About these data: all values are estimated by a machine-learned model of the named method and are neither calculated nor measured. Some random noise has been added.

Within surrogate DFT-HSE06, the binding energy of the complex (neutral pair from neutral constituents, isolated defects minus complex) for the Pd-Cr pair (Pdᵢ–Cr(Ge)) in diamond-cubic germanium comes to 1.4 eV.
Modelling the (Pd_Si–Pd_i) defect complex in silicon-I with surrogate DFT-HSE06, one finds that the binding energy (positive if they attract) (between neutral defects) is 1.7 eV.
Surrogate DFT-HSE06 predicts the complex binding energy (energy released on pairing) for neutral defects for Ge on Si's site next to Re on Si's site in diamond cubic Si (Fd-3m) to be 0.0 eV.
The surrogate DFT-HSE06 functional places the association energy (neutral defects, > 0 is attractive) for F on Si's site next to Ta on Ge's site in zinc-blende SiGe (F-43m, an ordered alloy) at 1.9 eV.
For a B–Mo defect pair (B_i–Mo_Ge) in diamond-cubic Ge, surrogate DFT-HSE06 gives the association energy (energy released on pairing) for neutral pair from neutral constituents as 2.16 eV.
Question: For Sb on Ge's site next to interstitial Ag in zinc-blende SiGe (F-43m, an ordered alloy), what is the binding energy E_b for neutral defects (> 0 is attractive) in surrogate DFT-HSE06? Answer: 0.14 eV.
For the binding energy of the added interstitial for an interstitial boron atom added to the dopant-decorated vacancy Bi2V in diamond-cubic Ge (Fd-3m) (remark: all defects neutral), the surrogate DFT-HSE06 value is 3.9 eV.
In surrogate DFT-HSE06, the association energy (neutral pair from neutral constituents, positive if bound) associated with Ag on Ge's site next to interstitial Cr in diamond-cubic Ge (Fd-3m) is 1.4 eV.
The Eb (neutral defects, positive = bound) for the Ni_Si–Ta_i pair in diamond cubic Si, according to surrogate DFT-HSE06, is 2.0 eV.
The surrogate DFT-HSE06 functional places the binding energy E_b for neutral defects (> 0 is attractive) for the Y–W complex (Y_{Si}–W_{i}) in zinc-blende SiGe (F-43m, no. 216, chemically ordered alloy) at about 2.3 eV.
The binding energy (positive if they attract) (between neutral defects) for the nitrogen-yttrium pair (N$_{Si}$–Y$_{Si}$) in diamond cubic silicon (Fd-3m), according to surrogate DFT-HSE06, is 3.2 eV.
For the interstitial-to-cluster binding energy of the Ru_i defect trapped by a complex of one vacancy and three Mg on adjoining lattice sites in diamond-cubic Ge (Fd-3m) (remark: all defects neutral), surrogate DFT-HSE06 yields 1.8 eV.
Surrogate DFT-HSE06 | a complex of a vanadium interstitial and nitrogen at the germanium position in zinc-blende SiGe (atomically ordered alloy) | complex binding energy (neutral defects, energy cost of separating the pair) | 2.3 eV
For a system consisting of N on Ge's site next to Pd on Ge's site in diamond-cubic Ge (Fd-3m), the surrogate DFT-HSE06 E$_{bind}$ (energy cost of separating the pair) for neutral defects is 1.4 eV.
The entry for a substitutional Fe dopant neighboring a Pd interstitial defect in silicon records the surrogate DFT-HSE06 pair binding energy for neutral defects (energy cost of separating the pair) as about 1.20 eV.
The surrogate DFT-HSE06 result for the total binding energy (neutral cluster relative to all its separate neutral parts, positive if bound) of a monovacancy with three Mg and one Bi substituted in its first shell in Si is 6.6 eV.
The value we adopt for the surrogate DFT-HSE06 interstitial trapping energy of a monovacancy with one N substituted in its first shell in diamond-cubic Ge (Fd-3m) with the Li_i defect attached (remark: all defects neutral) is about 2.4 eV.
For the vacancy-dopant cluster S3ZnV in diamond cubic Si (Fd-3m), the cluster binding energy (isolated neutral vacancy and dopants minus the neutral cluster) at the surrogate DFT-HSE06 level of theory is 9.78 eV.
